Surrogate-model predictions

Ba(110) on TiSi(110) (FeB structure) | ML-predicted r2SCAN+rVV10 (remark: this method has passed no lab check, and failed one on pairs that react) | work of interfacial separation per unit area: 1.6 J/m^2
Ga2O3(100) [C2/m]/PbBrF(001) [P4/nmm] | ML-predicted r2SCAN+rVV10 | interface separation energy: 0.3 J/m^2
Mo-terminated cubic perovskite-structured SrMoO3(001) with a Ru(0001) overlayer | ML-predicted r2SCAN+rVV10 (remark: this method has passed no lab check, and failed one on pairs that react) | work of interfacial separation per unit area: 3 J/m^2
P63/mmc Lu(10-11) on P6/mmm ScB2(0001) | ML-predicted r2SCAN+rVV10 | interface separation energy: 5.4 J/m^2
PrH2(111) [Fm-3m]/Tl2PtCl6(110) [Fm-3m] | ML-predicted r2SCAN+rVV10 (remark: this method failed a lab check: work of separation) | interface separation energy: 1.6 J/m^2
Al2O3(0001) [R-3c]/MgPdF6(0001) [R-3] | ML-predicted r2SCAN+rVV10 | interface separation energy: 1.3 J/m^2
Pm-3m TmIn3(100) on R-3m NaTlO2(10-14) | ML-predicted r2SCAN+rVV10 (remark: this method failed a lab check: work of separation) | interface separation energy: 1.9 J/m^2
AuSn4(001) [Ccce]/Hf(10-11) [P6_3/mmc] | ML-predicted r2SCAN+rVV10 | interface separation energy: 2.7 J/m^2
orthorhombic perovskite-structured CaSnO3(001) with a Ca(111) overlayer | ML-predicted r2SCAN+rVV10 (remark: this method failed a lab check: a work of adhesion's change between two substrates) | work of interfacial separation per unit area: 3.2 J/m^2
Co2AlSi2(0001) [P-3m1]/Ni3S2(10-11) [R32] | ML-predicted r2SCAN+rVV10 | interface separation energy: 1.7 J/m^2
Fd-3m YRh2(110) on Pnma SrRuO3(010) | ML-predicted r2SCAN+rVV10 | interface separation energy: 3.2 J/m^2
wurtzite-structured GaN(10−10) with a La(001) overlayer | ML-predicted r2SCAN+rVV10 (remark: this method failed its lab check) | work of interfacial separation per unit area: 2.4 J/m^2
Cmc21 Si2N2O(100) on I4/mmm KrF2(101) | ML-predicted r2SCAN+rVV10 | interface separation energy: 2.8 J/m^2
BaSrTi2O6(110) [I4mm] [perovskite (100)]/ZnGeP2(100) [I-42d] | ML-predicted r2SCAN+rVV10 | interface separation energy: 1.1 J/m^2
scheelite-structured CaWO4(112) with a Pb(111) overlayer | ML-predicted r2SCAN+rVV10 (remark: this method failed a lab check: a work of adhesion's change between two substrates) | work of interfacial separation per unit area: 0.4 J/m^2
Ni2Si(001) [Pnma]/LaSn3(100) [Pm-3m] | ML-predicted r2SCAN+rVV10 | interface separation energy: 2.6 J/m^2